Approximate values: calculated results with some random noise added.

Entry for the B_Al-Nᵢ complex in wurtzite AlN (P6₃mc, no. 186) (remark: the host may rearrange around B_Al–N_i(-3); B_Al–N_i(-3) may not be converged): approximate HSE06 transition level below conduction band (-1/-3) = about 0.27 eV.
With exchange and correlation described by approximate HSE06, the migration barrier (along [0 0 1]) for Fᵢ migration in rutile TiO₂ (q=-1) (remark: In r2SCAN a form with the displaced host atom further from the guest, or the host further rearranged, lies up to 0.2 eV below the lowest compact form) is 0.03 eV.
Note that the approximate r2SCAN+rVV10 with HSE06 band edges electron barrier from the lower sheet into the upper for a CH/CaFI heterobilayer is 0.44 eV.
The approximate r2SCAN (VASP, on a learned potential's structure, grain ang: 14, mesh ang: 32, relaxed ang: 10) prediction for the segregation energy per defect of the C-decorated Ru (112̄2) grain boundary (interstitial sites 2 and 3 occupied) is about -1.07 eV.
Density functional theory with approximate r2SCAN+rVV10 with HSE06 band edges puts the hole barrier from the lower sheet into the upper for a MoTeS/ZrSSe heterobilayer (remark: this method failed a lab check: barrier for holes) at -0.16 eV.
This section concerns the Si_Hf-Si_Hf complex in Hf1 O4 Si1 (I4₁/amd, no. 141) (remark: Si_Hf–Si_Hf(+4) may not be converged), whose transition level above valence band (+4/+3) in approximate PBE0 is 0.24 eV.
Modelling diffusion of the Ti_Pt-V_Pt complex in fcc Pt (remark: The lowest form has the vacancy as far from the guest as the definition allows, so they may repel, and be kept together only by the definition) with approximate r²SCAN, one finds that the vacancy formation energy is 1.1 eV.
The approximate r²SCAN result for the segregation energy (from the interior of In0.25Ga0.75N) of In₀.₂₅Ga₀.₇₅N on GaN(0001) with Cu incorporated interstitially at the interface (2.85×10¹⁴ cm⁻²) is 0.01 eV.
We consider Fe migration by the interstitial mechanism in GaSb (F-43m, zinc-blende, charge +1, unpaired electrons: 3) (remark: The search reached its limit of time before it had tried every likely hop, so a lower path is likelier than usual; The lowest form's or the saddle's largest moves, in the smaller cell and then in HSE06, add up to over 0.8 Å, so HSE06's value is less sure), for which the approximate r²SCAN migration barrier (in all three dimensions) is about 0.3 eV.
Question: For sample 3 of the junction between amorphous Hf₀.₅₀Si₀.₅₀ and the underlying Si with one B atom in an interstice of the film (site 2, coordination shell of 3 Hf and 5 Si), what is the segregation energy from the bulk in approximate HSE06 (VASP, unrelaxed)? Answer: about -1.1 eV.
